the (110) AgNa2PS4 surface in Pmn21 (from the bulk band edges) was studied in ML-HSE06, where its ionization energy equals 5.4 eV.

Within ML-r2SCAN, the (100) ScMo2 surface in Fd-3m is found to have a surface energy of 2.4 J/m2.